Surrogate-model predictions

| crystal | symmetry | system | method | remark | result |
|---|---|---|---|---|---|
| Hf0.5Zr0.5O2 in hafnia's polar orthorhombic form, with Hf and Zr in alternate (001) planes | - | C on Zr's site next to interstitial F | ML-predicted HSE06 | - | complex binding energy for total charge 0 1.11 eV |
| cubic GaAs | - | substitutional K on the Ga site as a nearest neighbour of substitutional As on the Ga site | ML-HSE06 | shallow levels aren't counted | transition level above valence band (+2/+1) 0.03 eV |
| m-HfO2 | - | complex of a single P atom replacing O and an extra N atom between lattice sites at nearest-neighbour separation | estimated HSE06 | shallow levels aren't counted | transition level below conduction band (+6/+4) 4.43 eV |
| wurtzite BeO | - | Ti_Be–V_Be pair with charge -2 | estimated r2SCAN | - | migration barrier 2.2 eV |
| 4H-SiC | - | Mo on C moving with a neighbouring V_C, q = +1 | surrogate r2SCAN | - | migration barrier 5.42 eV |
| cubic CaF2 | - | pair made of an yttrium-for-calcium substitution and a vanadium interstitial defect | surrogate DFT-HSE06 | - | pairing energy ((Y_Ca–vanadium_i)^{-} formed from Y_Ca^{0} + vanadium_i^{-}, isolated defects minus complex) 0.92 eV |
| β-Si3N4 | - | single Si vacancy paired with K at an interstitial site at nearest-neighbour distance | ML-predicted HSE06 | shallow levels aren't counted | location of ε(0/-1) above the valence band edge 1.03 eV |
| bixbyite In2O3 | Ia-3 | Y_In substitution next to an O vacancy | surrogate HSE06 | - | binding energy for all-neutral constituents -0.22 eV |
| α-quartz SiO2 | - | F atom occupying an O site paired with an extra, interstitial Cr atom | ML-predicted HSE06 | - | binding energy of the neutral pair 2.1 eV |
| 2H-MoS2 | P63/mmc | Nb on Mo's site next to Y on Mo's site | ML-estimated HSE06 | - | binding energy (positive if they attract) (between neutral defects) -0.08 eV |
| diamond (C) | - | substitutional germanium on the carbon sublattice paired with a vacancy on the carbon site | ML-estimated HSE06 | - | equilibrium binding energy at the conduction band's bottom 8.46 eV |
| zinc-blende InP | F-43m | K_i-K_i pair | ML-HSE06 | - | stabilization energy of the pair in K_i(+1) + K_i(+1) → K_i–K_i(+2) -0.28 eV |
| TiO2 | I41/amd | Re_i, q = +4, anatase | ML-estimated r2SCAN | - | rate-limiting migration barrier 1.9 eV |
| monoclinic ZrO2 | - | In occupying one Zr site paired with W substituting for Zr at nearest-neighbour distance | ML-predicted HSE06 | - | binding energy when E_F lies at mid-gap 0.6 eV |
| hexagonal La2O3 | - | Si_La-Be_i complex | surrogate HSE06 | - | binding energy (positive if they attract) (between neutral defects) 0.91 eV |
| rutile SnO2 | - | Mg on Sn's site next to S on O's site | ML-estimated HSE06 | shallow levels aren't counted | ε(+5/+4) measured down from the conduction band edge 2.33 eV |
| wurtzite ZnO | P63mc | nearest-neighbor pair of a cobalt interstitial and sodium substituting for zinc | surrogate HSE06 | - | binding energy associated with Na_Zn(-1) + Co_i(+3) → Na_Zn–Co_i(+2) 1.94 eV |
| zinc-blende ZnS | - | Nb in interstitial configuration carrying total charge 0 | ML-HSE06 | - | diffusion barrier 1.2 eV |
| cuprite Cu2O | - | nearest-neighbour configuration of Sn occupying one Cu site and one Sn atom in place of a host Cu atom | ML-estimated HSE06 | shallow levels aren't counted | ε(+1/0) referenced to the valence band edge 1.16 eV |
| ZrSiO4 | - | diffusing Pd interstitials carrying total charge 0, zircon-type | ML-predicted r2SCAN | - | migration barrier 0.14 eV |
| wurtzite GaN | - | C substituting for N and Si at a site normally held by N side by side | estimated HSE06 | - | binding energy with the Fermi level at mid-gap 0.69 eV |
| GeO2 | P42/mnm | +1 state of diffusing Nb interstitials, rutile | estimated r2SCAN | - | migration energy 1.71 eV |
| diamond cubic Si | Fd-3m | nearest-neighbor pair of an extra, interstitial iron atom and sulfur substituting for silicon | surrogate HSE06 | - | binding energy (positive if they attract) (S_Si(+1) + Fe_i(+1) → S_Si–Fe_i(+2)) 0.31 eV |
| crystalline InGaZnO4, with Ga and Zn ordered in rows | - | complex of the O_i defect and substitutional Be on the Ga site at nearest-neighbour separation | ML-predicted HSE06 | - | binding energy of the 0 complex 1.19 eV |